Estimates for ideal, clean interfaces

cubic Mo$_{3}$Ge(100)/hexagonal ZrNi$_{3}$(10-11) interface by estimated r²SCAN+rVV10 => work per unit area to separate the interface into two free surfaces 4.93 J/m^2